Values estimated by a neural network for known or invented materials (not simulated directly)

Na3Ge3NbSi2O14 in P321; ML-r2SCAN; electronic dielectric permittivity εel (r2SCAN meta-GGA) 3.1
orthorhombic TiLu2BaN4 in #63; ML-HSE06; high-frequency dielectric constant ε∞ 6.6
ilmenite-type calcium metastannate; ML-HSE06; high-frequency dielectric constant ε∞ 3.4
tetragonal AlBa2AgSe4 in #121; ML-HSE06; high-frequency dielectric constant ε∞ 5.6
monoclinic Sr2Ge3O8 in #12; ML-r2SCAN; electronic dielectric permittivity εel (r2SCAN meta-GGA) 3.4
tetragonal Bi2NiO4 in #135; ML-HSE06, on the structure from r2SCAN+U; high-frequency dielectric constant ε∞ 4.9
orthorhombic AgGePS in #29; ML-HSE06; high-frequency dielectric constant ε∞ 8
triclinic MgHfCa4B4O13 in #1; ML-HSEsol; high-frequency dielectric constant ε∞ 3.0